Estimates, from a fitted model

Table. ML-estimated bandgap [electronvolts].
In3Na2S2Se5Sm 2.3
ZnLa2Te4 1.0
Fe0.0273Ir0.8827Se2 0.70
Ba2O19V5Yb3 3.2
IrLaSe3 0.69
CoDy2MnO6 1.4
K4Ta2S11 2.5
AgGeLaS4 (P2_1/c, monoclinic) 2.8
BaZr0.75Ti0.25S3 1.3
H1.8F0.2 12.2
I6Rb2Se 1.3
Cu1.6Ag1.4S4P 2.4
Cu2GeS2Se (Imm2) 1.4
Bi0.2P0.8 (R-3m, rhombohedral) 0.36
Na3Mo0.75W0.25ClO4 4.6
Ca2MgN2 2.4
Ca2H2Mn2O8Si 2.5
Na2SbAu0.85In0.15 0.8
Ba2CsO10Ta3 3.6
Ca2SSe 4.1
K0.96Rb0.04Ag2SbO4 2.3
AgZnAsS3 2.1
Sb1.22In0.1125Bi0.6375S3.04 1.4
Mo0.95Cl0.05Te2 0.9